# ML estimates for real and hypothetical materials (not first-principles results)

At the ML-r2SCAN+U level, Li2Mn3SiO6 in P31m (remark: without LO-TO splitting) shows a highest phonon wavenumber at q = 0 (without LO–TO splitting) of 896 cm-1.